ML estimates (not first-principles results)

Formula  Space group  Theory  Result
silica(110) [I-42d] deposited on cubic thorium monotelluride (110)  -  ML-r²SCAN+rVV10  minimum distance across the interface d_min 2.23 Å
Cu5Ge  Cmmm  ML-DFT-r2SCAN  maximum plasma frequency 8.10 eV